# Output of a DFT surrogate for known or invented materials

Crystal	Symmetry	Case	Method	Remark	Result
SrCaZnAsP	Cmc2_1, #36	P vacancy	ML-r²SCAN with HSE06 band edges	further charges may be stable	(+1/0) donor level above the valence band 1.14 eV
interface of Ge with Ga0.875In0.125As, pseudomorphic on Ge(001)	-	-	ML-HSE06 + spin-orbit coupling	this method failed a lab check	barrier height for electrons going from Ge to In0.125Ga0.875As -0.14 eV